Surrogate-model predictions

We ran ML-HSE06 on one Li atom in an interstitial position as a nearest neighbour of a single Na atom replacing Hf in monoclinic HfO2 and found that its E_B (neutral) is 5.39 eV.